Every entry in this file is a machine-learned estimate of what the listed functional would return, not a calculated or measured result. Some random noise has been added.

For reference, the ML-estimated r²SCAN interfacial segregation energy (energy at the preferred interface site, taking the semiconductor interior as zero) for the Ta_i defect at the boundary between Si(001) and a film of a-La0.8Si0.2O1.6 (remark: an idealized interface; a learned potential made the glass) is -0.2 eV.
Within ML-estimated HSE06, the cumulative binding energy for the vacancy-centred Sn3V cluster in Ge (remark: all defects neutral) comes to about 1.8 eV.
With the ML-estimated r²SCAN functional, the minimum segregation energy (interface minus semiconductor interior, at the most favourable site) for a single Cl interstitial in the interfacial region of Zr/Ge(001) (remark: an idealized interface) works out to -2.3 eV.
Going by ML-estimated HSE06, the E_bind (neutral defects, > 0 is attractive) for an Al–Cl defect pair (Al_{i}–Cl_{i}) in zincblende indium monophosphide (No. 216) should be 1.4 eV.
As for the C–B complex (C$_{\mathrm{P}}$–B$_{\mathrm{i}}$) in zinc-blende gallium phosphide, the binding energy of the complex for neutral defects (> 0 is attractive) with ML-estimated HSE06 comes out at 3.5 eV.
For the Tl/Ge(001) heterointerface hosting substitutional Bi (remark: an idealized interface), the ML-estimated r²SCAN interface segregation energy (referenced to the dopant inside the semiconductor, negative if the best interface site attracts it) is -1.61 eV.
For the interfacial segregation energy of the IrSi/Si(110) heterointerface hosting interstitial Nb (remark: an idealized interface), ML-estimated r²SCAN yields -1.53 eV.
Density functional theory with ML-estimated r²SCAN puts the dopant segregation energy for an extra C atom between lattice sites at the buried interface of Sb-covered SiGe(110) (remark: an idealized interface) at -1.22 eV.
Using ML-estimated HSE06, we find that the pair binding energy (neutral pair from neutral constituents, energy cost of separating the pair) for Na_Si–Sr_Si in zinc-blende SiGe (ordered alloy phase) is about 2.2 eV.
The value we adopt for the ML-estimated r2SCAN+rVV10 relaxed work of separation (impurity left on the energetically preferred surface) of the interface between CuAu(101) and WO3(001) containing 4.6e14 atoms/cm² of C (remark: this method failed a lab check: a work of adhesion's change between two substrates) is 0.40 J/m2.
According to ML-estimated HSE06, the binding energy (positive if they attract) (between neutral defects) for the Bi_Te–As_Zn pair in ZnTe equals 2.26 eV.
Estimated best-site segregation energy for Zr3Si2 on Ge(111) with a single C interstitial at the interface (remark: an idealized interface) (ML-estimated r²SCAN): about -3.4 eV.
As for interstitial Pd adjacent to interstitial Ag (Pd$_{i}$–Ag$_{i}$) in zinc-blende SiGe (#216, an ordered alloy), the binding energy E$_{b}$ for neutral defects (energy released on pairing) with ML-estimated HSE06 comes out at about 1.0 eV.
